Fm-3m Au(111) on Cmcm InPO4(001) by ML-r2SCAN+rVV10 with HSE06 band edges (remark: this method failed a lab check) → n-type Schottky barrier height 2.91 eV
α-Ti<sub>2</sub>Se(010) contact to C-type Gd<sub>2</sub>O<sub>3</sub>(110) by ML-r2SCAN+rVV10 with HSE06 band edges (remark: this method failed a lab check; 4f levels left out) → n-type Schottky barrier height 1.07 eV